Estimates, from a fitted model

Columns: ML-estimated band gap [eV]; ML-estimated bulk modulus [gigapascals]; ML-estimated highest optical phonon frequency [cm⁻¹]; ML-estimated thermal conductivity [W/(m K)]
Rb2NaBiCl6 = 3.19, 19.5, 261, 0.51
monoclinic AgBi2Te3Br (P21/m) = 0.44, 32.5, 145, 0.406
SnH5CCl2.37Br0.63N2 = 3.20, 11.3, 3017, 0.96
CsSbS1.99Te0.01 = 2.37, 14.9, 334, 0.80
CsGd0.2Dy0.8Te4 = 0.91, 28.3, 193, 0.72
Hg3AsS2ClO2 = 2.51, 38.7, 726, 0.58
Co2Si0.98Ge0.02O4 = 3.80, 150, 949, 3.75
Te1.6Se0.4MoO7 = 3.13, 46.7, 961, 1.34